Estimated by a model fitted to DFT

We ran ML-predicted r²SCAN+rVV10 on Sc$_{2}$S$_{3}$(001) covered by Nd$_{2}$O$_{3}$(0001) and found that its work of separation W$_{sep}$ is 0.92 J/m^2.